amorphous In49Ge25Sn14Cr12 oxide; ML-r2SCAN meta-GGA (remark: a learned potential made the glass); zero-frequency dielectric constant 13.7